Surrogate-model predictions

Formula & Method & Work of separation [J/m²] \\
\hline
rhombohedral NiS (10$\bar{1}$1)/hexagonal WC (10$\bar{1}$0) stack & ML-r2SCAN+rVV10 & 2.25 \\